Estimates from a network trained on simulations for real and hypothetical materials:

Mo5N8 (P2/m), (10-5) surface by ML-r²SCAN -> work function Φ 4.88 eV
interface of GaAs₀.₅₆₂₅P₀.₁₈₇₅Sb₀.₂₅ with Si, pseudomorphic on Si(001) by ML-HSE06 with spin–orbit coupling (remark: this method failed a lab check) -> valence band discontinuity ΔEv (positive if higher in GaAs₀.₅₆₂₅P₀.₁₈₇₅Sb₀.₂₅) 0.82 eV
Ti₅WC₃N₃ (Cmmm) by ML-r²SCAN -> formation energy per atom -1.30 eV atom⁻¹
KAcCdTe3 (Cmcm), at 300 K by ML-r²SCAN+rVV10 -> phonon thermal conductivity of the isotopically pure crystal 0.79 W/mK
K₃RbMnSnTe₄ (P6₃mc) by ML-HSE -> estimated Eg 1.92 eV
Pt₃Ge (Pm3̄m) by ML-r²SCAN -> orientation-averaged linear expansion coefficient α(300 K) 12.4 ppm/K
elemental tin (Fd3̄m), Ni at infinite dilution by ML-r²SCAN -> solution energy relative to the elemental solute 1.28 eV
HB₂ (P6/mmm), pair of B_H and H_B antisite defects, charge: 0 by ML-r²SCAN -> site-exchange energy for two neighboring atoms 1.27 eV